Surrogate-model predictions for materials that may not exist

[ML-r2SCAN shifted to the HSE06 gap] Tl4I3Cl (space group Pmn21): long-wavelength birefringence = 0.0198
[ML-r2SCAN+rVV10 shifted to the HSE06 gap] C₃H₁₂Ga₂N₂Se₇ (space group #4): long-wavelength birefringence = 0.149
[ML-r2SCAN shifted to the HSE06 gap] NaTl(HF₂)₂ (space group #97): long-wavelength birefringence = 0.0135
[ML-r2SCAN+rVV10 shifted to the HSE06 gap] ordered ZnTe₀.₂₅S₀.₇₅ (space group #156): long-wavelength birefringence = 0.039
[ML-r2SCAN shifted to the HSE06 gap] potassium tin zinc phosphide K₂SnZnP₂ (space group #72): long-wavelength birefringence = 0.40
[ML-r2SCAN+rVV10 shifted to the HSE06 gap] C₁₆H₁₄Ag₄I₅Se (space group #2): long-wavelength birefringence = 0.218
[ML-r2SCAN+U+rVV10 shifted to the HSE06 gap] cerium magnesium bromide CeMgBr₆ (space group #162): long-wavelength birefringence = 0.095
[ML-r2SCAN shifted to the HSE06 gap] MgHg(SO₄)₂ (space group #12): long-wavelength birefringence = 0.090
[ML-r2SCAN+rVV10 shifted to the HSE06 gap] B₁₀H₂₀Br₂GeS₄ (space group #13): long-wavelength birefringence = 0.107
[ML-r2SCAN shifted to the HSE06 gap] Bi2FeAuO6 (space group P21/c): long-wavelength birefringence = 0.207
[ML-r2SCAN shifted to the HSE06 gap] Rb2PuF6 (space group P-3m1): long-wavelength birefringence = 0.036
[ML-r2SCAN+rVV10 shifted to the HSE06 gap] C10H8NaCuN5O8 (space group P-1): long-wavelength birefringence = 0.40
[ML-r2SCAN+rVV10 shifted to the HSE06 gap] H₇WC₅BrO₃ (space group #14): long-wavelength birefringence = 0.100
[ML-r2SCAN shifted to the HSE06 gap] KTeO₂ (space group #13): long-wavelength birefringence = 0.53
[ML-r2SCAN+rVV10 shifted to the HSE06 gap] Mg₁₂Te₇Se₄S (space group #2): long-wavelength birefringence = 0.0057
[ML-r2SCAN+rVV10 shifted to the HSE06 gap] K₃LaP₂S₈ (space group #14): long-wavelength birefringence = 0.055
[ML-r2SCAN shifted to the HSE06 gap] MgZn2S3 (space group Cc): long-wavelength birefringence = 0.0057
[ML-r2SCAN shifted to the HSE06 gap + SOC] CsAlPo (space group #51): long-wavelength birefringence = 0.90
[ML-r2SCAN shifted to the HSE06 gap] SrAlNbO5 (space group C2/c): long-wavelength birefringence = 0.052
[ML-r2SCAN+rVV10 shifted to the HSE06 gap] bismuth aluminum sulfide Bi₃AlS₆ (space group #9): long-wavelength birefringence = 0.140
[ML-r2SCAN shifted to the HSE06 gap] SmY3Ti4O14 (space group R-3m): long-wavelength birefringence = 0.0140
[ML-r2SCAN+rVV10 shifted to the HSE06 gap] (C₃H₅ON₂)(NO₃) (space group #9): long-wavelength birefringence = 0.28
[ML-r2SCAN+rVV10 shifted to the HSE06 gap] C8H9BrO2 (space group Pnma): long-wavelength birefringence = 0.232
[ML-r2SCAN+rVV10 shifted to the HSE06 gap] Ba₂Ca₂Sb₂Po (space group #139): long-wavelength birefringence = 0.111